Machine-learning estimates, not calculations

TaSi2(0001)/hexagonal C(0001) by ML-r2SCAN+rVV10 → separation work 0.44 J m-2
I4/mmm TiAl3(112) on R-3 BaSnF6(10-10) by ML-r2SCAN+rVV10 (remark: this method failed a lab check: work of separation) → separation work 1.2 J m-2
C2/m Ni3Sn4(100) on P4/nmm SrTiN2(001) by ML-r2SCAN+rVV10 (remark: this method failed a lab check: work of separation) → separation work 1.91 J m-2
PdS(001)/CaHI(001) by ML-r2SCAN+rVV10 → separation work 0.33 J m-2
Ir2P(100)/PrMg(111) by ML-r2SCAN+rVV10 → separation work 4.34 J m-2
AuSn4(110)/BAsO4(100) by ML-r2SCAN+rVV10 (remark: this method failed a lab check: work of separation) → separation work 0.41 J m-2
Cs(100)/VN(100) by ML-r2SCAN+rVV10 → separation work 0.59 J m-2
MgAg(110)/BaBr2(001) by ML-r2SCAN+rVV10 (remark: this method failed a lab check: work of separation) → separation work 0.42 J m-2
Fm-3m InTe(100) on Fm-3m Pt(111) by ML-r2SCAN+rVV10 → separation work 2.13 J m-2
Ag2O(100)/PdS(001) by ML-r2SCAN+rVV10 → separation work 1.93 J m-2
Co2FeSi(110)/monoclinic MoO2(100) by ML-r2SCAN+rVV10 → separation work 2.02 J m-2
CaF2(111)/KLaO2(0001) by ML-r2SCAN+rVV10 → separation work 0.26 J m-2
cubic ZnS(111)B/ε-GaSe(0001) by ML-r2SCAN+rVV10 → separation work 0.31 J m-2
P21/c As2Se3(010) on Cmcm SnSe(010) by ML-r2SCAN+rVV10 → separation work 0.35 J m-2
Cmcm ZrSi(010) on Pm-3m CsBr(110) by ML-r2SCAN+rVV10 (remark: this method failed a lab check: work of separation) → separation work 0.35 J m-2
HoHg(100)/Ga(111) by ML-r2SCAN+rVV10 → separation work 2.67 J m-2